Estimated by a model fitted to DFT

hexagonal Ta2AlC (0001) on a hexagonal LaZn5 (0001) substrate by ML-predicted r2SCAN+rVV10 => W_sep 4.31 J m⁻²
cubic YPd3 (100) on a cubic CuBr (110) substrate by ML-predicted r2SCAN+rVV10 (remark: this method failed a lab check: work of separation) => W_sep 1.55 J m⁻²
cubic PrCd (111) on a cubic RaF2 (111) substrate by ML-predicted r2SCAN+rVV10 (remark: this method failed a lab check: work of separation) => W_sep 0.74 J m⁻²
cubic Pb (111) on an orthorhombic Ti2Se (010) substrate by ML-predicted r2SCAN+rVV10 => W_sep 1.86 J m⁻²
hexagonal Hf (0001) on a cubic ErMg (111) substrate by ML-predicted r2SCAN+rVV10 => W_sep 2.79 J m⁻²
Ir (001)–sinoite-structured Si2N2O (010) interface by ML-predicted r2SCAN+rVV10 (remark: this method failed its lab check) => W_sep 2.76 J m⁻²
P63/mmc WS2(0001) on Fdd2 PdF4(110) by ML-predicted r2SCAN+rVV10 => W_sep 0.44 J m⁻²
Im-3m Na(100) on I4/mmm K2HgO2(001) by ML-predicted r2SCAN+rVV10 (remark: this method failed a lab check: work of separation) => W_sep 0.44 J m⁻²